Rough figures, taken from calculations and perturbed at random

Compound; Symmetry; Case; Functional; Remark; Result
baddeleyite-type HfO2; -; complex of substitutional W on the Hf site and the S_O substitutional defect at nearest-neighbour separation; approximate HSE06; a level of S_O–W_Hf may be missing; binding energy (positive if they attract) (S_O(+2) + W_Hf(+2) → S_O–W_Hf(+4)) -1.13 eV
w-AlN; -; Mg on Al's site next to Sc on Al's site; approximate HSE06; -; binding energy at E_F = mid-gap -0.01 eV
alpha-Al2O3; -; nearest-neighbor pair of Zr in place of one Al atom and La in place of one Al atom; approximate HSE06; -; pair binding energy at total charge -1 0.59 eV
diamond (C); -; Al_C-P_C pair; approximate HSE06; -; ε(0/-2) − E_V 5.27 eV
4H-silicon carbide; P6₃mc, #186; defect pair of Si-site vanadium and Si-site As; approximate hybrid DFT (HSE06); -; (+/0) defect level above the top of the valence band 2.09 eV
wurtzite GaN; -; Ca on Ga's site next to Sc on Ga's site; approximate HSE06; -; binding energy (positive if they attract) (Fermi level at mid-gap) 0 eV
diamond cubic Si; Fd-3m; Ge on Si's site next to interstitial Cl; approximate HSE06; -; stabilization energy of the pair in Ge_Si(0) + Cl_i(0) → Ge_Si–Cl_i(0) -0.37 eV
HfZrO4; Pc; nearest-neighbor pair of lanthanum at a hafnium site and an aluminum atom occupying a hafnium site, an ordered alloy; approximate HSE06; "the host may rearrange around Al_Hf–La_Hf(+2); the host may rearrange around Al_Hf(+1); the host may rearrange around La_Hf(+1)"; pair binding energy (Al_Hf(+1) + La_Hf(+1) → Al_Hf–La_Hf(+2)) 1.49 eV